Estimated by a model fitted to DFT

Compound	Theory	Remark	Ideal work of separation [J m⁻²]
Pnma CuSbS2(001) on Pmc21 ScAlN2(100) [wurtzite (11-20)]	ML-r2SCAN+rVV10	-	1.02
Nb3S4(11-20) [P63/m] grown on Sc2C(0001) [P-3m1]	ML-r2SCAN+rVV10	-	2.47
Ni2B(110) [I4/mcm] grown on PtAl(100) [P213]	ML-r2SCAN+rVV10	-	3.59
Pd4S(001) [P-421c] grown on GaF3(10-14) [R-3c]	ML-r2SCAN+rVV10	this method failed a lab check: work of separation	0.81
CuAlO2(01-12) [R-3m] grown on KLuS2(0001) [R-3m]	ML-r2SCAN+rVV10	-	0.38
Ga(001) [Cmce] grown on CaGeN2(110) [I-42d]	ML-r2SCAN+rVV10	this method failed a lab check: work of separation	1.29
Fm-3m NiSi2(110) on R-3 CaSnF6(01-12)	ML-r2SCAN+rVV10	this method failed a lab check: work of separation	0.4
TmAu(110) [Pm-3m] grown on Ag2BaSnSe4(001) [I222]	ML-r2SCAN+rVV10	this method failed a lab check: work of separation	1.67
V2GaC(10-10) [P63/mmc] grown on NbN(100) [Fm-3m]	ML-r2SCAN+rVV10	-	1.41
InP(100) [F-43m] grown on Ba3P4(010) [Fdd2]	ML-r2SCAN+rVV10	-	0.99
CaAg(001) [Cmcm] grown on Pd(111) [Fm-3m]	ML-r2SCAN+rVV10	-	3.17
Im-3m W(110) on P42/mnm MgH2(100)	ML-r2SCAN+rVV10	this method failed a lab check: work of separation	2.42